Properties predicted by machine learning for known or invented materials.

We ran ML-r2SCAN+rVV10 with HSE06 band edges on the Sr2SnS4(010)/TbVO4(100) heterointerface (remark: 4f levels left out) and found that its valence band lineup (film measured from the substrate) is 2.62 eV.

We ran ML-r2SCAN+rVV10 with HSE06 band edges on the MgCl2(0001)/Al2Ge2O7(110) heterointerface and found that its valence band lineup (film measured from the substrate) is -0.17 eV.

We ran ML-r2SCAN+rVV10 with HSE06 band edges on R-3m RbNdS2(0001) on Fd-3m Si(100), fit 2 (remark: 4f levels left out) and found that its valence band lineup (film measured from the substrate) is -0.06 eV.

When the CdSiAs2(110)/ZrS2(0001) heterointerface is calculated with ML-r2SCAN+rVV10 with HSE06 band edges, the valence band lineup (film measured from the substrate) is 1.19 eV.

When the BiF3(101)/AlF3(10-14) heterointerface, lattice match 2 is calculated with ML-r2SCAN+rVV10 with HSE06 band edges, the valence band lineup (film measured from the substrate) is 1.72 eV.

When the FeSi(110)/ZnAs2(100) heterointerface is calculated with ML-r2SCAN+rVV10 with HSE06 band edges, the valence band lineup (film measured from the substrate) is -0.26 eV.

We ran ML-r2SCAN+rVV10 with HSE06 band edges on the MgH2(110)/ZnSe(110) heterointerface and found that its valence band lineup (film measured from the substrate) is -1.87 eV.

When the PtO2(110)/TiO2(100) (P42/mnm) heterointerface is calculated with ML-r2SCAN+rVV10 with HSE06 band edges, the valence band lineup (film measured from the substrate) is 0.73 eV.

When the BaMg2Sb2(0001)/rhombohedral InSe(0001) heterointerface, lattice match 2 is calculated with ML-r2SCAN+rVV10 with HSE06 band edges, the valence band lineup (film measured from the substrate) is 1.44 eV.

When the RbSmSe2(11-20)/BiAlO3(11-20) heterointerface is calculated with ML-r2SCAN+rVV10 with HSE06 band edges (remark: 4f levels left out), the valence band lineup (film measured from the substrate) is 1.74 eV.

When the NaI(110)/SrBi2O4(100) heterointerface is calculated with ML-r2SCAN+rVV10 with HSE06 band edges, the valence band lineup (film measured from the substrate) is 0.20 eV.

We ran ML-r2SCAN+rVV10 with HSE06 band edges on Fddd SrN6(001) on F-43m BeTe(111)B and found that its valence band lineup (film measured from the substrate) is -2.64 eV.

When the Al2TiO5(010)/Ge(100) heterointerface is calculated with ML-r2SCAN+rVV10 with HSE06 band edges, the valence band lineup (film measured from the substrate) is -3.99 eV.

When the SrH2(001)/cubic C(111) heterointerface is calculated with ML-r2SCAN+rVV10 with HSE06 band edges, the valence band lineup (film measured from the substrate) is -0.88 eV.

We ran ML-r2SCAN+rVV10 with HSE06 band edges on the cubic ZnS(110)/CoAsS(010) heterointerface and found that its valence band lineup (film measured from the substrate) is -0.61 eV.

We ran ML-r2SCAN+rVV10 with HSE06 band edges on P63/mmc MoSe2(0001) on P63mc GaN(10-10) and found that its valence band lineup (film measured from the substrate) is 0.95 eV.